Estimates, from a fitted model

# ML-estimated electron affinity [eV]; ML-estimated elastic modulus [GPa]; ML-estimated Hill shear modulus [GPa]
InH$_5$CI$_3$N$_2$: 3.6 14 5.7
SnNa$_6$CBr$_3$N: 1.8 30 12.0
HgMgC$_4$Se$_4$N$_4$: 3.2 18 7.1
CsPd: 1.5 19 7.0
BaTe4Se9: 4.3 31 12.0
CdRbGe$_3$S$_3$N$_3$ (space group No. 14): 3.2 65 25.1
Tl$_2$EuGeSe$_4$: 4.3 31 12.4
Sr$_2$ZnP$_2$: 2.1 77 31.0
IrCuK$_2$F$_6$N$_6$: 4.1 30 11.8
Ge$_5$S$_7$: 3.9 35 14.2
HgH$_6$NCl$_3$O: 3.7 20 7.6
Cr2Pb3I12: 4.2 21 8.0
Cs$_{2.25}$Na$_{0.75}$Sb (space group No. 225): 0.9 15 5.7
CsGa: 1.3 18 6.8
Zn$_{1.6}$Sn$_{0.4}$N$_2$: 4.0 180 72